| crystal | functional | remark | work of separation [J/m2] |
|---|---|---|---|
| LiBr(100) deposited on CsPbCl₃(110) | ML-r2SCAN+rVV10 | this method failed a lab check | 0.27 |
| SrTiO₃(100) deposited on Ba₄Sb₂O(001) | ML-r2SCAN+rVV10 | this method failed a lab check | 1.09 |
| Tl(101̄0) deposited on Y₂C₃(110) | ML-r2SCAN+rVV10 | this method failed a lab check | 1.43 |
| Sc₂O₂S(0001) deposited on CuSbS₂(001) | ML-r2SCAN+rVV10 | this method failed a lab check | 0.48 |
| NbAs(001) deposited on AlNbO₄(001) | ML-r2SCAN+rVV10 | this method failed a lab check | 2.00 |
| hexagonal NbN(101̄0) deposited on AlSb(110) | ML-r2SCAN+rVV10 | this method failed a lab check | 0.95 |
| Fm-3m BaO(100) on P4/nmm BaHI(001) | ML-r2SCAN+rVV10 | this method failed a lab check | 0.23 |
| C2/c Pd5B2(11-1) on Pm-3m SrZrO3(110) | ML-r2SCAN+rVV10 | this method failed a lab check | 1.60 |